Estimates, from a fitted model

compound | ML-estimated hardness [GPa]
Gd4Ti3O12 [P-1]: 8.1
AsF$_3$ (arsenic trifluoride): 0.87
Ga$_5$SiBi$_3$O$_{14}$: 7.0
As$_7$Al$_{10.4}$Ga$_{2.6}$: 3.82
Pd-Pt compound Pd$_{0.3}$Pt$_{0.7}$: 0.76
calcium cadmium fluoride Ca$_{0.2}$Cd$_{0.8}$F$_2$: 1.96
N2Nb4O7: 12.0
Zn-Cd compound Zn$_{0.85}$Cd$_{0.15}$: 0.67